A fitted model's guesses for known or invented materials.

SrBa₂SiO [P-1, triclinic]
functional: ML-r2SCAN+rVV10
ΔEf: -1.4 eV per atom

Pd₁₄CoCr [P4/mmm, tetragonal]
functional: ML-r²SCAN
ΔEf: 0.0 eV per atom